Machine-learning estimates, not calculations

Within ML-estimated HSE, As on Hf's site next to La on Hf's site in monoclinic HfO2 (P21/c) (remark: shallow levels aren't counted) is found to have a (-2/-4) charge transition level above the VBM of 5.03 eV. Within ML-predicted HSE, Nb$_{\mathrm{Al}}$–Ta$_{\mathrm{Al}}$ in theta-alumina (#12) (remark: shallow levels aren't counted) is found to have a (+1/0) charge transition level below the CBM of 1.63 eV.